Surrogate-model predictions for possibly hypothetical materials.

[ML-r2SCAN with HSE06's shift] amorphous 74Ta2O5-15Y2O3-11Al2O3 (mol%) (remark: a learned potential made the glass; this method failed a lab check): estimated Tauc optical gap = 4.78 eV
[ML-r2SCAN with HSE06's shift] amorphous As47Sn21Se32 (remark: a learned potential made the glass; this method failed a lab check): estimated Tauc optical gap = 0.64 eV
[ML-r2SCAN with HSE06's shift] amorphous Sc63O31Ti6 oxide (remark: a learned potential made the glass; this method failed a lab check): estimated Tauc optical gap = 4.80 eV
[ML-r2SCAN with HSE06's shift] amorphous Se38Si35In27 (remark: a learned potential made the glass; this method failed a lab check): estimated Tauc optical gap = 0.91 eV
[ML-r2SCAN with HSE06's shift] amorphous As21Sb14Se65 (remark: a learned potential made the glass; this method failed a lab check): estimated Tauc optical gap = 1.44 eV
[ML-r2SCAN with HSE06's shift] amorphous Y83Al17 oxynitride with 7% N (remark: a learned potential made the glass; this method failed a lab check): estimated Tauc optical gap = 4.17 eV
[ML-r2SCAN with HSE06's shift] amorphous B68Ni27Te5 oxynitride with 44% N (remark: a learned potential made the glass; this method failed a lab check): estimated Tauc optical gap = 3.68 eV
[ML-r2SCAN with HSE06's shift] amorphous Sr88Al12 oxynitride with 77% N (remark: a learned potential made the glass; this method failed a lab check): estimated Tauc optical gap = 2.18 eV
[ML-r2SCAN with HSE06's shift] amorphous Ge64Se24Ta12 (remark: a learned potential made the glass; this method failed a lab check): estimated Tauc optical gap = 0.81 eV
[ML-r2SCAN with HSE06's shift] amorphous 81PbO-19Y2O3 (mol%) (remark: a learned potential made the glass; this method failed a lab check): estimated Tauc optical gap = 2.66 eV
[ML-r2SCAN with HSE06's shift] amorphous As20Ga6Te74 (remark: a learned potential made the glass; this method failed a lab check): estimated Tauc optical gap = 0.64 eV
[ML-r2SCAN with HSE06's shift] amorphous 57.1ZrO2-27.1Al2O3-15.7Lu2O3 (mol%) (remark: a learned potential made the glass; this method failed a lab check): estimated Tauc optical gap = 5.38 eV
[ML-r2SCAN with HSE06's shift] amorphous Te15As11P16S58 (remark: a learned potential made the glass; this method failed a lab check): estimated Tauc optical gap = 1.60 eV
[ML-r2SCAN with HSE06's shift] amorphous Ge4Se76Te20 (remark: a learned potential made the glass; this method failed a lab check): estimated Tauc optical gap = 1.06 eV
[ML-r2SCAN with HSE06's shift] amorphous Ga44Ta14Se35Te7 (remark: a learned potential made the glass; this method failed a lab check): estimated Tauc optical gap = 1.48 eV
[ML-r2SCAN with HSE06's shift] amorphous Ta83W17 oxide (remark: a learned potential made the glass; this method failed a lab check): estimated Tauc optical gap = 4.29 eV
[ML-r2SCAN with HSE06's shift] amorphous Al0.44Zr0.28Si0.28O0.712N0.712 (remark: a learned potential made the glass; this method failed a lab check): estimated Tauc optical gap = 3.74 eV
[ML-r2SCAN with HSE06's shift] amorphous Y52Si28La20 oxide (remark: a learned potential made the glass; this method failed a lab check): estimated Tauc optical gap = 5.80 eV
[ML-r2SCAN with HSE06's shift] amorphous 91.9GeO2-8.1B2O3 (mol%) (remark: a learned potential made the glass; this method failed a lab check): estimated Tauc optical gap = 5.16 eV
[ML-r2SCAN with HSE06's shift] amorphous 56.8Bi2O3-23.4B2O3-19.8WO3 (mol%) (remark: a learned potential made the glass; this method failed a lab check): estimated Tauc optical gap = 3.58 eV
[ML-r2SCAN with HSE06's shift] amorphous Ni71Mg29 oxide (remark: a learned potential made the glass; this method failed a lab check): estimated Tauc optical gap = 3.96 eV
[ML-r2SCAN with HSE06's shift] amorphous B65Ni35 oxide (remark: a learned potential made the glass; this method failed a lab check): estimated Tauc optical gap = 5.11 eV
[ML-r2SCAN with HSE06's shift] amorphous Al48Zn48Ca4 oxide (remark: a learned potential made the glass; this method failed a lab check): estimated Tauc optical gap = 3.57 eV
[ML-r2SCAN with HSE06's shift] amorphous Ge57Sb9Te34 (remark: a learned potential made the glass; this method failed a lab check): estimated Tauc optical gap = 0.32 eV